Estimates from a network trained on simulations for known or invented materials (not calculations):

orthorhombic copper(I) tetrathiophosphate (space group Pmn2_1), copper vacancy hopping, ion charge: 1, path: the easiest / ML-HSE06 on a learned potential's paths / migration energy barrier: 0.75 eV
monoclinic Li2Ca2V2O9 (space group C2), calcium vacancy hopping, ion charge: 2, path: the easiest / ML-HSE06 on a learned potential's paths / migration energy barrier: 1.36 eV
CTAS (calcium tantalum aluminum silicate), interstitial calcium (Ca_{i}) diffusion, ion charge: 2, path: the easiest / ML-HSE06 on a learned potential's paths / migration energy barrier: 0.51 eV
triclinic copper(II) hexafluoroantimonate (space group P-1), interstitial copper (Cu_{i}) diffusion, ion charge: 2, path: the easiest / ML-r2SCAN+rVV10 on a learned potential's paths / migration energy barrier: 1.06 eV
Rb2OsO5 (space group Pnma), Rb migration by the interstitial mechanism, charge: 2, path: the easiest / ML-HSE06 on a learned potential's paths / migration energy barrier: 0.25 eV
Na3PSe4 (space group Pmn21), Na migration by the vacancy mechanism, charge: 1, path: the easiest / ML-r2SCAN on a learned potential's paths / migration energy barrier: 0.24 eV
orthorhombic Sr2Lu2O5 (space group Pnma), strontium vacancy hopping, ion charge: 2, path: the easiest / ML-r2SCAN on a learned potential's paths / migration energy barrier: 1.34 eV
orthorhombic CaAl2SiS6 (space group Cmce), aluminum vacancy hopping, ion charge: 1, path: the easiest / ML-r2SCAN+rVV10 on a learned potential's paths / migration energy barrier: 0.99 eV
cubic Ca6Sn16N (space group Im-3m), interstitial tin (Sn_{i}) diffusion, path: the easiest / ML-r2SCAN on a learned potential's paths / migration energy barrier: 0.19 eV
monoclinic Zr4O6(OH)4·H2O (space group C2/c), oxygen vacancy hopping, ion charge: -2, path: the easiest / ML-HSE06 on a learned potential's paths / migration energy barrier: 0.77 eV
VSn2 (space group Fddd), Sn migration by the interstitial mechanism, path: the easiest / ML-r2SCAN on a learned potential's paths / migration energy barrier: 0.15 eV
monoclinic In3Sn2AuO8 (space group Pc), indium vacancy hopping, ion charge: 2, path: the easiest / ML-HSE06 on a learned potential's paths / migration energy barrier: 1.84 eV
monoclinic Ba5P8 (space group C2/m), barium vacancy hopping, ion charge: 2, path: the easiest / ML-HSE06 on a learned potential's paths / migration energy barrier: 1.26 eV
HfO2 (space group Pca21), O migration by the vacancy mechanism, charge: -2, path: the easiest / ML-r2SCAN on a learned potential's paths / migration energy barrier: 0.62 eV
Cu2ZrMg (space group Fm-3m), Cu migration by the interstitial mechanism, path: the easiest / ML-r2SCAN on a learned potential's paths / migration energy barrier: 0.12 eV
monoclinic Y4Co2Ga5 (space group P2/m), yttrium vacancy hopping, path: the easiest / ML-r2SCAN on a learned potential's paths / migration energy barrier: 1.05 eV
monoclinic SrWO3 (space group C2/m), strontium vacancy hopping, ion charge: 2, path: the easiest / ML-r2SCAN+U on a learned potential's paths / migration energy barrier: 2.38 eV
rhombohedral nickelous iodide (space group R-3m), nickel vacancy hopping, ion charge: 2, path: the easiest / ML-HSE06 on a learned potential's paths / migration energy barrier: 1.04 eV
monoclinic calcium tetraborate (space group C2/c), interstitial calcium (Ca_{i}) diffusion, ion charge: 2, path: the easiest / ML-HSE06 on a learned potential's paths / migration energy barrier: 1.91 eV
tetragonal IrTe (space group P4_2/mnm), iridium vacancy hopping, path: the easiest / ML-r2SCAN on a learned potential's paths / migration energy barrier: 2.09 eV
monoclinic ordered LiTa2.25Nb0.75O8 (space group Cm), lithium vacancy hopping, ion charge: 1, path: the easiest / ML-HSE06 on a learned potential's paths / migration energy barrier: 1.17 eV
TiHf3Se8 (space group Immm), Se migration by the vacancy mechanism, path: the easiest / ML-r2SCAN on a learned potential's paths / migration energy barrier: 1.53 eV
orthorhombic Ca2MgSe3 (space group Pnma), interstitial magnesium (Mg_{i}) diffusion, ion charge: 2, path: the easiest / ML-r2SCAN on a learned potential's paths / migration energy barrier: 0.54 eV
triclinic AgZn2AlSe4 (space group P-1), interstitial silver (Ag_{i}) diffusion, ion charge: 1, path: the easiest / ML-HSE06 on a learned potential's paths / migration energy barrier: 0.17 eV